Surrogate-model predictions

## AsGa, Ti at the Ga position paired with Se at the As position (Ti_Ga–Se_As)
estimated HSE06 results
remark: shallow levels aren't counted
transition level above valence band (+1/0): 1.33 eV

## β-Ga2O3 (space group C2/m), Sc on Ga's site next to Si on Ga's site
surrogate HSE06 results
binding energy (positive if they attract) (Sc_Ga(0) + Si_Ga(+1) → Sc_Ga–Si_Ga(+1)): 0.07 eV

## zincblende Si0.5Ge0.5 (space group #216), Ge-site vacancy paired with N at the Ge position (V_Ge–N_Ge), alloy in an ordered configuration
ML-predicted HSE06 results
binding energy (positive if they attract) (Fermi level at mid-gap): 1.15 eV

## C (space group #227), lattice vacancy paired with a substitutional Zn atom (V_C–Zn_C)
ML-HSE06 results
binding energy (positive if they attract) (Fermi level at the valence band's top): 6.46 eV

## low quartz (O2Si), Li at the Si position paired with Hf at the Si position (Li_Si–Hf_Si)
estimated HSE06 results
binding energy (positive if they attract) (Hf_Si(0) + Li_Si(-1) → Hf_Si–Li_Si(-1)): 1.76 eV

## Si, interstitial Mn atom paired with a substitutional Pd atom (Mn_i–Pd_Si)
ML-estimated HSE06 results
binding energy (positive if they attract) (between neutral defects): 1.56 eV

## monoclinic HfO2, interstitial N atom paired with an O-site vacancy (N_i–V_O)
ML-predicted HSE06 results
binding energy (positive if they attract) (v_O(+2) + N_i(+3) → v_O–N_i(+5)): -0.52 eV

## N2OSi2 (space group #36), interstitial Na atom paired with a N-site vacancy (Na_i–V_N)
surrogate HSE06 results
binding energy (positive if they attract) (v_N(+1) + Na_i(+1) → v_N–Na_i(+2)): -0.29 eV

## zinc-blende InP (space group F-43m), Nb on In's site next to interstitial C
ML-HSE06 results
binding energy (positive if they attract) (between neutral defects): 1.17 eV

## GaN, N interstitial paired with Ca at the Ga position (N_i–Ca_Ga)
ML-estimated HSE06 results
remark: shallow levels aren't counted
transition level above valence band (+1/0): 0.96 eV

## ordered Hf0.5Zr0.5O2 (space group #7), W at the Hf position paired with Li at the Zr position (W_Hf–Li_Zr), alloy in an ordered configuration
ML-HSE06 results
binding energy (positive if they attract) (Fermi level at mid-gap): 1.43 eV

## cubic O3Sc2, Re at the Sc position paired with N at the O position (Re_Sc–N_O)
surrogate HSE06 results
binding energy (positive if they attract) (N_O(+1) + Re_Sc(+2) → N_O–Re_Sc(+3)): 0.34 eV

## cubic BN, interstitial Mn atom paired with Hf at the B position (Mn_i–Hf_B)
ML-predicted HSE06 results
remark: shallow levels aren't counted
transition level above valence band (0/-1): 5.29 eV

## anatase O2Ti (space group #141), O on the Ti site paired with C at the Ti position (O_Ti–C_Ti)
surrogate HSE06 results
binding energy (positive if they attract) (Fermi level at the host's own trapped hole's level): 1.03 eV

## corundum Al2O3, Mn diffusing interstitially, 4+ charge state
estimated r2SCAN results
migration barrier: 3.7 eV

## 2H-WS2 (space group P63/mmc), Hf on W's site next to Ti on W's site
estimated HSE06 results
binding energy (positive if they attract) (Hf_W(-1) + Ti_W(-1) → Hf_W–Ti_W(-2)): -0.1 eV